These calculated values have been blurred a little, so none is exact

| compound | system | theory | complex binding energy, Mg_Si(-2) + v_C(+2) → Mg_Si–v_C(0) [eV] |
|---|---|---|---|
| 4H-SiC | Mg on Si's site next to a vacancy of C | approximate HSE06 | 2.89 |